Estimates for ideal, clean interfaces

[ML-estimated r2SCAN+rVV10] InTe (110) deposited on LaGaO3 (100) (remark: this method failed a lab check: work of separation): W_sep = 0.64 J m-2
[ML-estimated r2SCAN+rVV10] P-3m1 Ta2C(0001) on R-3c LaAlO3(0001) (remark: this method failed a lab check: work of separation): W_sep = 1.25 J m-2
[ML-estimated r2SCAN+rVV10] P6/mmm LaCu2(0001) on Fm-3m PbSe(111) (remark: this method failed a lab check: work of separation): W_sep = 1.73 J m-2
[ML-estimated r2SCAN+rVV10] Co (0001) on top of CaTiO3 (100) (orthorhombic perovskite structure) (remark: this method failed a lab check: a work of adhesion's change between two substrates): W_sep = 1.29 J m-2
[ML-estimated r2SCAN+rVV10] rhombohedral LaAlO3 (11-20) deposited on CsAuCl3 (112): W_sep = 0.75 J m-2
[ML-estimated r2SCAN+rVV10] CoB (001) deposited on Ta (100): W_sep = 4.73 J m-2
[ML-estimated r2SCAN+rVV10] Ag5SbS4 (110) deposited on Bi2Se3 (0001): W_sep = 0.26 J m-2
[ML-estimated r2SCAN+rVV10] ZrNi3 (0001) deposited on Ba5Nb4O15 (0001) (remark: this method failed a lab check: work of separation): W_sep = 1.06 J m-2